Properties predicted by machine learning for real and hypothetical materials (not calculations)

[ML-r²SCAN, quasi-harmonic to first order] Rh3Mg [Pm-3m]: mean linear thermal expansion coefficient at room temperature from r2SCAN = 10.7 ppm/°C
[ML-DFT-r2SCAN] orthorhombic SrHgHf2O6 [Cmcm], Hg/Sr site exchange, charge: 0: energy required to interchange two atoms on nearby lattice sites = 1.75 eV
[ML-r²SCANh] rhombohedral BaMo2SnO6 [R3m] (remark: without LO-TO splitting): highest-frequency Γ mode without LO–TO splitting = 709 cm⁻¹
[ML-DFT-r2SCAN] Sb3Hf gate electrode on a-HfSiO4 (remark: a learned potential made the glass; this method failed a lab check): EWF = 4.53 eV
[ML-DFT-r2SCAN] rhombohedral LaHfGaGe2 [R3]: shear modulus = 52 GPa
[ML-HSE06+SOC] In0.25Ga0.75As0.625P0.375/In0.3125Ga0.6875P on Ge(110) (remark: this method failed a lab check): conduction-band offset (In0.3125Ga0.6875P minus In0.25Ga0.75As0.625P0.375) = 0.22 eV
[ML-DFT-HSE06] Sr2SmCdCl7O [P312] (remark: 4f levels left out): estimated band-gap energy = 5.50 eV
[ML-r²SCAN+U] Al3WF6 [R-3]: estimated band-gap energy = 1.51 eV
[ML-DFT-r2SCAN] orthorhombic YLaO3 [Pnma]: conduction-band effective mass = 3.5 m₀
[ML-DFT-r2SCAN] Ca2Ir3Al9 [Cmcm]: plasma frequency = 3.24 eV
[ML-DFT-HSE06] Lu2TiO5 [Ama2]: high-frequency dielectric constant = 3.83
[ML-r²SCAN+U] monoclinic Ti2V6Ni4P3O30 [P21/c]: E_form = -2.32 eV atom⁻¹
[ML-DFT-r2SCAN] cubic Mn6Cu16As7 [Fm-3m], (1 1 1) face: E_ads(H) from r2SCAN = -0.57 eV
[ML-HSE06 on a learned potential's paths] triclinic CsCu(SO4)2 [P-1], oxygen vacancy hopping, ion charge: -2, path: the easiest: E_mig = 0.78 eV
[ML-r²SCAN+U] triclinic Mn2VBO6 [P-1], (-1 1 1) face: ionisation energy = 5.66 eV
[ML-r²SCAN on a learned potential's paths] tetragonal CuCS2 [I-42d], copper diffusing interstitially, ion charge: 1, path: the easiest: E_mig = 0.16 eV
[ML-DFT-r2SCAN] orthorhombic Hf2Ti2SiGeO12 [P212121], (1 0 0) face: surface formation energy = 1.28 J/m^2
[ML-r²SCAN+rVV10] Fm-3m PrH2(110) on P42/mnm SnO2(110) (remark: this method failed a lab check): work of separation per unit area = 2.27 J/m^2
[ML-DFT-r2SCAN] tetragonal Ac2ScGa6N9 [P4mm]: estimated band-gap energy = 1.52 eV
[ML-DFT-r2SCAN] SrLaF5 [P4/mmm] (remark: without LO-TO splitting): highest-frequency Γ mode without LO–TO splitting = 393 cm⁻¹
[ML-DFT-r2SCAN] trigonal K3PbZn2F9 [P-3m1]: E_form = -2.76 eV atom⁻¹
[ML-r²SCAN+U+rVV10] Ba2Zn3Co6F22 [R-3c]: estimated band-gap energy = 3.98 eV
[ML-HSE06+SOC] AlAs1−xSbx (x = 0.25)/InxGa1−xP (x = 0.6875) heterojunction on a (001) In0.75Al0.25As0.1875P0.8125 substrate (remark: this method failed a lab check): conduction-band offset (In0.6875Ga0.3125P minus AlAs0.75Sb0.25) = -0.33 eV
[ML-DFT-r2SCAN] RuB2/AlGaAs2(110): interface energy = 1.37 J/m^2
[ML-r²SCAN+rVV10] a-In0.47Sn0.34Al0.19Ox (remark: a learned potential made the glass): elastic modulus = 121 GPa
[ML-DFT-r2SCAN] trigonal RbNa3Cu8 [P3m1]: estimated band-gap energy = 0.00 eV
[ML-PBEsol+SOC] Mg5Pt4Ge [P4/mmm]: intrinsic resistivity at 300 K = 9.0 μΩ·cm
[ML-DFT-r2SCAN] orthorhombic Zr16InSn4S10 [Amm2]: shear modulus = 56 GPa
[ML-r²SCAN+rVV10] Sc2Bi [P4/nmm]: bulk modulus B = 71 GPa
[ML-r²SCAN+rVV10] a-SnZrInOx (Sn:Zr:In = 77:12:11) (remark: a learned potential made the glass): dens. = 6.46 g cm⁻³
[ML-DFT-HSE06] tetragonal In2AlAs3 [I-4m2], (0 0 1) face, from the bulk band edges: ionisation energy = 4.95 eV
[ML-r²SCAN, quasi-harmonic to first order] orthorhombic La5Sb3 [Pnma]: mean linear thermal expansion coefficient at room temperature from r2SCAN = 11.5 ppm/°C